- WAuGe in Pnma: ML-r2SCAN meta-GGA interband imaginary permittivity ε″ at 0.75 eV 31.3
- MgAl₆Cd₂P₁₂Au₆ in Fmmm: ML-r2SCAN meta-GGA interband imaginary permittivity ε″ at 0.75 eV 9.1
- NiPt₂Sn₄ in I4/mmm: ML-r2SCAN meta-GGA interband imaginary permittivity ε″ at 0.75 eV 41.7
- Sr₂Sn₂GeAu₂ in P3m1: ML-r2SCAN meta-GGA interband imaginary permittivity ε″ at 0.75 eV 20.0
- Sc₄AgBi₃ in Immm: ML-r2SCAN meta-GGA interband imaginary permittivity ε″ at 0.75 eV 21.1
- BaZn2GaGe in I4mm: ML-r2SCAN meta-GGA interband imaginary permittivity ε″ at 0.75 eV 21.3
- LaCu₂Si₂ in Pmma: ML-r2SCAN meta-GGA interband imaginary permittivity ε″ at 0.75 eV 25.1
- YbMnNiAs₃Pt in Pnma: ML-r2SCAN meta-GGA interband imaginary permittivity ε″ at 0.75 eV 46.9
- Ti₂Zn₃Cu₃Pd₃ in Pmm2: ML-r2SCAN meta-GGA interband imaginary permittivity ε″ at 0.75 eV 43.6
- Ti8PdGe3 in P4/mmm: ML-r2SCAN meta-GGA interband imaginary permittivity ε″ at 0.75 eV 46.7
- Ta₅ZrMn₄ in P4/mmm: ML-r2SCAN meta-GGA interband imaginary permittivity ε″ at 0.75 eV 32.0
- CaIr₂As₂ in P4/nmm: ML-r2SCAN meta-GGA interband imaginary permittivity ε″ at 0.75 eV 34.2
- Zr3MoC4 in R-3m: ML-r2SCAN meta-GGA interband imaginary permittivity ε″ at 0.75 eV 43.7
- Sr2Au4GaIn3 in P-4m2: ML-r2SCAN meta-GGA interband imaginary permittivity ε″ at 0.75 eV 46.4
- Pd₂Au₂Zn₅ in P1̄: ML-r2SCAN meta-GGA interband imaginary permittivity ε″ at 0.75 eV 50.0
- AsPt₆In₂ in P3̄: ML-r2SCAN meta-GGA interband imaginary permittivity ε″ at 0.75 eV 46.3
- Y₆PdBi₂ in P6̄2m: ML-r2SCAN meta-GGA interband imaginary permittivity ε″ at 0.75 eV 27.4
- TbCoSn in Pnma: ML-r2SCAN meta-GGA interband imaginary permittivity ε″ at 0.75 eV 30.3
- Nd₄SnBiTe₂ in Pmm2: ML-r2SCAN+rVV10 interband imaginary permittivity ε″ at 0.75 eV 2.48
- LaAl in Cmcm: ML-r2SCAN meta-GGA interband imaginary permittivity ε″ at 0.75 eV 45.2
- Sr₂Pt₄NSi₃ in P4̄m2: ML-r2SCAN meta-GGA interband imaginary permittivity ε″ at 0.75 eV 41.4
- SrRhPtSn₂ in I4̄m2: ML-r2SCAN meta-GGA interband imaginary permittivity ε″ at 0.75 eV 30.4
- MgAg₈In₂ in C2/m: ML-r2SCAN meta-GGA interband imaginary permittivity ε″ at 0.75 eV 46.5
- HoNi₅Si₃ in C222₁: ML-r2SCAN meta-GGA interband imaginary permittivity ε″ at 0.75 eV 52
- Ni₇Ir₄PdS₁₆ in P6̄2m: ML-r2SCAN meta-GGA interband imaginary permittivity ε″ at 0.75 eV 25.1
- SrAs₂Pd₆Au₉ in I4̄: ML-r2SCAN meta-GGA interband imaginary permittivity ε″ at 0.75 eV 52
- Pd₅CrAs in P4/mmm: ML-r2SCAN meta-GGA interband imaginary permittivity ε″ at 0.75 eV 39.7
- La₄ThBi₅ in I4/m: ML-r2SCAN+rVV10 interband imaginary permittivity ε″ at 0.75 eV 4.86
- DyRu6S8 in R-3: ML-r2SCAN meta-GGA interband imaginary permittivity ε″ at 0.75 eV 5.3
- SrCa₂Al₃Zn₆Ge₃ in P1: ML-r2SCAN meta-GGA interband imaginary permittivity ε″ at 0.75 eV 25.0
- CaRhZn₂ in P4̄2m: ML-r2SCAN meta-GGA interband imaginary permittivity ε″ at 0.75 eV 40.5
- La₃RhCoPdSn₃ in P6̄: ML-r2SCAN meta-GGA interband imaginary permittivity ε″ at 0.75 eV 23.1